Surrogate-model predictions

Formula, System, Method, Binding energy (positive if they attract) (Se_O(0) + H_i(+1) → Se_O–H_i(+1)) [eV]
monoclinic HfO2, Se occupying one O site and the H_i defect on neighbouring sites, ML-HSE06, 0.35